# Learned estimates of DFT results (not calculations)

When a-Nb₀.₅₄Zn₀.₄₆O₀.₈₉N₀.₆₂ is calculated with ML-r²SCAN+rVV10 (remark: a learned potential made the glass), the E-modulus is 109 GPa.
When amorphous In71Si21Sn8 oxide is calculated with ML-r²SCAN+rVV10 (remark: a learned potential made the glass), the volumetric mass density is 5.95 g cm⁻³.
When Cs_{Al} in Cs₃Rb₃Al₄P₆ in C2/c, monoclinic (at the chemical potential limit most favorable to the defect) is calculated with ML-r²SCAN+rVV10 with HSE06 band edges (remark: further charges may be stable), the formation energy with the Fermi level at midgap is 2.40 eV.
When CsHoS₂ in Pmma, orthorhombic is calculated with ML-HSE06, the ε∞ is 4.44.
We ran ML-r²SCAN+rVV10 on the arsenic(011̄2)/1L tungsten disulfide contact and found that its unrelaxed interfacial cleavage energy is 0.36 J/m².
We ran ML-r²SCAN+rVV10 with HSE06 band edges on Pnnm FeSe2(101) on P42/mnm SnO2(101), fit 2 and found that its band offset VBM(FeSe₂) − VBM(SnO₂) is 2.27 eV.
We ran ML-r²SCAN with hybrid band edges on amorphous Dy0.8Hf0.2O1.6 on SiGe (remark: a learned potential made the glass; this method failed a lab check; 4f levels left out) and found that its band offset CBM(Dy₀.₈Hf₀.₂O₁.₆) − CBM(SiGe) is 2.00 eV.
We ran ML-HSE06 on Ca4Al6O12(O2) in Cmc21 and found that its estimated band-gap energy is 4.64 eV.